ML-r²SCAN+rVV10 gives the monolayer gallium telluride/niobium diselenide interface a work per unit area to rigidly separate the interface of 0.3 J m⁻².

ML-r²SCAN+rVV10 gives monolayer WSi2N4 on HfN(100) a work per unit area to rigidly separate the interface of 0.7 J m⁻².

ML-r²SCAN+rVV10 predicts that the monolayer molybdenum diselenide/silver(100) interface has a work per unit area to rigidly separate the interface of 0.8 J m⁻².

ML-r²SCAN+rVV10 predicts that the monolayer platinum ditelluride/palladium(111) interface has a work per unit area to rigidly separate the interface of 1.9 J m⁻².